Surrogate-model predictions

1. diamond-cubic germanium, Crᵢ-Si_Ge: ML-estimated HSE06 hybrid DFT complex binding energy for neutral defects (> 0 is attractive) 0.11 eV
2. monoclinic zirconium(IV) oxide (space group No. 14), Ta_Zr-Al_Zr: surrogate HSE06 hybrid DFT complex binding energy for Al_Zr⁰ + Ta_Zr⁺ → (Al_Zr–Ta_Zr)⁺ (> 0 is attractive) 0.14 eV